Machine-learning estimates, not calculations

According to estimated r2SCAN+rVV10, Pa-3 PdAs2(110) on Pm-3m TlCl(110) (remark: this method failed a lab check: work of separation) has an ideal work of separation (W_sep) of 0.46 J/m^2. At the estimated r2SCAN+rVV10 level, the cubic Cu₃TaS₄ (100)/cubic TbN (100) interface shows an ideal work of separation (W_sep) of 1.1 J/m^2. At the estimated r2SCAN+rVV10 level, Pm-3m SrHg(100) on Fd-3m ZnAl2O4(110) (remark: this method failed a lab check: work of separation) shows an ideal work of separation (W_sep) of 1.45 J/m^2. According to estimated r2SCAN+rVV10, the trigonal HfTe₂ (0001)/monoclinic TaSe₃ (101̄) interface has an ideal work of separation (W_sep) of 0.24 J/m^2. At the estimated r2SCAN+rVV10 level, the cubic K₂PdCl₆ (111)/orthorhombic Ca₂SnO₄ (010) interface shows an ideal work of separation (W_sep) of 0.87 J/m^2. At the estimated r2SCAN+rVV10 level, Li(110) on PdSi(111) (MnP structure) (remark: this method has passed no lab check, and failed one on pairs that react) shows a separation work of 2.34 J/m^2. According to estimated r2SCAN+rVV10, the orthorhombic HfSi (001)/tetragonal Ta₂Ni (110) interface has an ideal work of separation (W_sep) of 3.92 J/m^2. At the estimated r2SCAN+rVV10 level, NaTaO₃ (001) (orthorhombic perovskite structure) covered by Ca (001) (remark: this method failed a lab check: a work of adhesion's change between two substrates) shows a separation work of 1.43 J/m^2. At the estimated r2SCAN+rVV10 level, the orthorhombic Cu₂MgSiSe₄ (010)/hexagonal SrAs (101̄0) interface shows an ideal work of separation (W_sep) of 0.96 J/m^2. At the estimated r2SCAN+rVV10 level, P4/nmm ZrSiS(001) on Fm-3m Pd(100) shows an ideal work of separation (W_sep) of 2.11 J/m^2. According to estimated r2SCAN+rVV10, I4/mmm In(001) on Pnma Ca2Sn(001) (remark: this method failed a lab check: work of separation) has an ideal work of separation (W_sep) of 1.15 J/m^2. At the estimated r2SCAN+rVV10 level, the cubic VIr₃ (110)/TiO₂ (110) (P4₂/mnm) interface (remark: this method failed a lab check: work of separation) shows an ideal work of separation (W_sep) of 1.66 J/m^2. At the estimated r2SCAN+rVV10 level, the cubic Yb (111)/tetragonal WSi₂ (001) interface shows an ideal work of separation (W_sep) of 2.98 J/m^2. According to estimated r2SCAN+rVV10, the orthorhombic La₄O₄Se₃ (100)/cubic ThO₂ (111) interface has an ideal work of separation (W_sep) of 0.69 J/m^2. According to estimated r2SCAN+rVV10, Fm-3m CaS(100) on Pnma K2SO4(001) has an ideal work of separation (W_sep) of 0.32 J/m^2. At the estimated r2SCAN+rVV10 level, the tetragonal MgSiAs₂ (001)/orthorhombic PdSe₂ (001) interface shows an ideal work of separation (W_sep) of 0.82 J/m^2. According to estimated r2SCAN+rVV10, the cubic Pd (100)/orthorhombic BaZnF₄ (110) interface (remark: this method failed a lab check: work of separation) has an ideal work of separation (W_sep) of 0.6 J/m^2. At the estimated r2SCAN+rVV10 level, the tetragonal FePt (001)/trigonal Sm₂O₂S (011̄1) interface (remark: this method failed a lab check: work of separation) shows an ideal work of separation (W_sep) of 2.13 J/m^2. According to estimated r2SCAN+rVV10, Pm-3n Mo3Ga(110) on Fm-3m NaCl(110) (remark: this method failed a lab check: work of separation) has an ideal work of separation (W_sep) of 0.97 J/m^2. According to estimated r2SCAN+rVV10, the orthorhombic ScSi (111)/cubic Pb (100) interface has an ideal work of separation (W_sep) of 1.17 J/m^2. At the estimated r2SCAN+rVV10 level, the cubic TiRe (100)/cubic Th (111) interface shows an ideal work of separation (W_sep) of 4.57 J/m^2. At the estimated r2SCAN+rVV10 level, the monoclinic La₂SiO₅ (100)/cubic NaF (100) interface shows an ideal work of separation (W_sep) of 0.74 J/m^2. At the estimated r2SCAN+rVV10 level, the cubic ZrN (100)/cubic LaRu₂ (111) interface shows an ideal work of separation (W_sep) of 2.22 J/m^2. At the estimated r2SCAN+rVV10 level, the TiSi₂ (111) (Fddd)/cubic PtAl (100) interface shows an ideal work of separation (W_sep) of 2.61 J/m^2. At the estimated r2SCAN+rVV10 level, the monoclinic Ir₄Si₅ (001)/orthorhombic Cu₃AsS₄ (010) interface (remark: this method failed a lab check: work of separation) shows an ideal work of separation (W_sep) of 2.1 J/m^2. According to estimated r2SCAN+rVV10, Nb₂C (011̄1) (anti-CdI2 structure) covered by Ni (001) (remark: this method has passed no lab check, and failed one on pairs that react) has a separation work of 4.24 J/m^2. According to estimated r2SCAN+rVV10, the tetragonal Nb₄N₅ (001)/cubic Ca₃PN (100) interface (remark: this method failed a lab check: work of separation) has an ideal work of separation (W_sep) of 1.96 J/m^2. At the estimated r2SCAN+rVV10 level, the cubic TiN (100)/monoclinic NdPO₄ (001) interface (remark: this method failed a lab check: work of separation) shows an ideal work of separation (W_sep) of 1.23 J/m^2. According to estimated r2SCAN+rVV10, the cubic AcH₂ (111)/hexagonal Y₅Ge₃ (0001) interface has an ideal work of separation (W_sep) of 1.45 J/m^2. According to estimated r2SCAN+rVV10, the hexagonal Zn (101̄0)/orthorhombic PbCl₂ (100) interface (remark: this method failed a lab check: work of separation) has an ideal work of separation (W_sep) of 0.28 J/m^2. At the estimated r2SCAN+rVV10 level, the hexagonal Tc (101̄1)/tetragonal ZrO₂ (001) interface (remark: this method failed a lab check: work of separation) shows an ideal work of separation (W_sep) of 1.87 J/m^2. At the estimated r2SCAN+rVV10 level, the orthorhombic ZrGe (010)/hexagonal Tc (0001) interface shows an ideal work of separation (W_sep) of 3.64 J/m^2.